Machine-learning estimates for possibly hypothetical materials (not first-principles results)

crystal; functional; minimum distance across the interface d_min [Å]
Ba3P4(010) on RbHgF3(110); ML-r2SCAN+rVV10; 2.33
rhombohedral BaTiO3(11-20) on BaTiF6(01-12); ML-r2SCAN+rVV10; 2.20